Estimates for ideal, clean interfaces

## I4/m Ti4O5(101) on I4/mcm Ta2Si(211)
estimated r²SCAN+rVV10 results
work of separation (WoS): 3.74 J m⁻²

## Cmcm ScSi(111) on P4/mbm Mo3B2(110)
estimated r²SCAN+rVV10 results
work of separation (WoS): 4.11 J m⁻²